Estimates from a network trained on simulations for known or invented materials (not first-principles results):

[ML-r2SCAN with HSE06's shift] Ta/Pb-doped TiO2 glass (9 cation % Ta and 6 cation % Pb) (remark: a learned potential made the glass; this method failed a lab check): estimated Tauc gap = 3.93 eV
[ML-r2SCAN with HSE06's shift] indium-silicon-tellurium glass (24 at.% In, 23 at.% Si and 53 at.% Te) (remark: a learned potential made the glass; this method failed a lab check): estimated Tauc gap = 0.98 eV
[ML-r2SCAN with HSE06's shift] Hf29.2Al4.7Zr2.7Y2.3O34.8N26.3 glass (remark: a learned potential made the glass; this method failed a lab check): estimated Tauc gap = 3.40 eV
[ML-r2SCAN with HSE06's shift] Bi-doped SnO2 glass (17 cation % Bi) (remark: a learned potential made the glass; this method failed a lab check): estimated Tauc gap = 2.57 eV
[ML-r2SCAN with HSE06's shift] Si-Na-O glass (cation ratio Si:Na = 56:44) (remark: a learned potential made the glass; this method failed a lab check): estimated Tauc gap = 5.52 eV
[ML-r2SCAN with HSE06's shift] amorphous Ge42Sb9Te42Se7 (remark: a learned potential made the glass; this method failed a lab check): estimated Tauc gap = 0.41 eV
[ML-r2SCAN with HSE06's shift] La-P-Ti-O glass (cation ratio La:P:Ti = 64:23:13) (remark: a learned potential made the glass; this method failed a lab check): estimated Tauc gap = 4.81 eV
[ML-r2SCAN with HSE06's shift] amorphous Si54Al28K18 oxynitride with 38% N (remark: a learned potential made the glass; this method failed a lab check): estimated Tauc gap = 5.05 eV
[ML-r2SCAN with HSE06's shift] amorphous Pb51Te49 oxide (remark: a learned potential made the glass; this method failed a lab check): estimated Tauc gap = 3.38 eV
[ML-r2SCAN with HSE06's shift] amorphous La34Si33B33 oxide (remark: a learned potential made the glass; this method failed a lab check): estimated Tauc gap = 6.48 eV
[ML-r2SCAN with HSE06's shift] Te-Nb-Hf-O glass (cation ratio Te:Nb:Hf = 65:21:14) (remark: a learned potential made the glass; this method failed a lab check): estimated Tauc gap = 3.67 eV
[ML-r2SCAN with HSE06's shift] germanium-arsenic-selenium-sulfur glass (7 at.% Ge, 10 at.% As, 64 at.% Se and 19 at.% S) (remark: a learned potential made the glass; this method failed a lab check): estimated Tauc gap = 1.71 eV
[ML-r2SCAN with HSE06's shift] amorphous Ta91Sc9 oxide (remark: a learned potential made the glass; this method failed a lab check): estimated Tauc gap = 4.69 eV
[ML-r2SCAN with HSE06's shift] Si-Ca-W-O glass (cation ratio Si:Ca:W = 46:39:15) (remark: a learned potential made the glass; this method failed a lab check): estimated Tauc gap = 4.81 eV
[ML-r2SCAN with HSE06's shift] Nb-W-La-Ge-O glass (cation ratio Nb:W:La:Ge = 38:36:18:8) (remark: a learned potential made the glass; this method failed a lab check): estimated Tauc gap = 4.25 eV
[ML-r2SCAN with HSE06's shift] Al-Zr-Ta-O glass (cation ratio Al:Zr:Ta = 43:31:26) (remark: a learned potential made the glass; this method failed a lab check): estimated Tauc gap = 4.99 eV
[ML-r2SCAN with HSE06's shift] amorphous Si39Ti34Mg27 oxide (remark: a learned potential made the glass; this method failed a lab check): estimated Tauc gap = 4.47 eV
[ML-r2SCAN with HSE06's shift] amorphous Al31S21Se48 (remark: a learned potential made the glass; this method failed a lab check): estimated Tauc gap = 2.58 eV
[ML-r2SCAN with HSE06's shift] amorphous Sb44Nb35Se21 (remark: a learned potential made the glass; this method failed a lab check): estimated Tauc gap = 1.52 eV
[ML-r2SCAN with HSE06's shift] amorphous In20As80 (remark: a learned potential made the glass; this method failed a lab check): estimated Tauc gap = 0.78 eV
[ML-r2SCAN with HSE06's shift] Ge25.6Si9.5O54.5N10.4 glass (remark: a learned potential made the glass; this method failed a lab check): estimated Tauc gap = 4.28 eV
[ML-r2SCAN with HSE06's shift] Si-B-Zr-O glass (cation ratio Si:B:Zr = 53:40:7) (remark: a learned potential made the glass; this method failed a lab check): estimated Tauc gap = 6.41 eV
[ML-r2SCAN with HSE06's shift] Ta-Nb-La-O glass (cation ratio Ta:Nb:La = 48:37:15) (remark: a learned potential made the glass; this method failed a lab check): estimated Tauc gap = 4.43 eV
[ML-r2SCAN with HSE06's shift] amorphous Al45Ti40W15 oxide (remark: a learned potential made the glass; this method failed a lab check): estimated Tauc gap = 4.12 eV